Crystal & Symmetry & Case & Functional & Remark & Result \\
\hline
Sn2TeO & Pmc21 & (010) surface & ML-r²SCAN+rVV10 & - & surface energy per unit area 0.24 J/m² \\
SnCuEr3S7 & P6_3 & Ga_Sn center, in the growth environment that most promotes this defect & ML-r²SCAN with HSE06 band edges & further charges may be stable & midgap formation energy 0.13 eV \\
bismuth scandate/calcium zirconate, pseudomorphic on BaHf0.25Ge0.75O3(001) & - & - & an ML model of a dielectric-dependent hybrid with spin–orbit coupling & this method failed a lab check & Ev(BiScO3) - Ev(CaZrO3) 1.27 eV \\
Zn7O6Te & P2_1 & - & ML-r2SCAN & - & shear modulus G 37.4 GPa \\
amorphous Te$_{0.61}$S$_{0.3}$Ag$_{0.05}$Sn$_{0.04}$ & - & - & ML-r²SCAN with HSE06's shift & a learned potential made the glass; this method failed a lab check & predicted Tauc bandgap Eg 0.47 eV \\
LiInI4 & P21/c & - & ML-HSE06 & - & predicted band gap 3.20 eV \\
chalcopyrite SnCdSb2 & - & Sb_i center & ML-r²SCAN+rVV10 with HSE06 band edges & further charges may be stable & E(0/1+) - E_VBM 0.21 eV \\
K2(C6HO4Cl2)2(C6H2O4Cl2)·6H2O & P-1 & v_C center & ML-DD-RSH-CAM & further charges may be stable & E(0/1+) - E_VBM 1.05 eV \\
ZnAl2GeN4 & I-42m & - & ML-r2SCAN & - & electronic contribution to the dielectric constant from r2SCAN 4.81 \\
amorphous B$_{0.43}$Fe$_{0.38}$Co$_{0.15}$Ta$_{0.04}$ & - & - & ML-r2SCAN & a learned potential made the glass & ΔE_form -0.06 eV per atom \\
Zn8Fe5CuNi5Pt & Pmma & - & ML-PBEsol & - & shear modulus G 64 GPa \\
amorphous SiO2–HfO2 dielectric stack incorporating a layer of Ba–La–O with cation fractions of 50% Ba and 50% La & - & - & ML-r2SCAN & a learned potential made the glass; this method failed a lab check; the HfO2 is largely crystalline & shift in threshold voltage -1.063 V \\
Ga3InO6 & Cm & H_O center & ML-r²SCAN with HSE06 band edges & further charges may be stable & E(1−/0) - E_VBM 3.43 eV \\
amorphous Sb53Lu47 oxide & - & - & ML-r²SCAN+rVV10 & a learned potential made the glass & material density 7.37 g/cm^3 \\
TaGe2 on α-Ga2O3(11-20) & - & - & ML-r2SCAN & - & interfacial energy 0.60 J/m² \\
AcOBr & Pnma & interstitial Br, in the growth that favours it most & ML-r²SCAN+rVV10 with HSE06 band edges & further charges may be stable & midgap formation energy 3.46 eV \\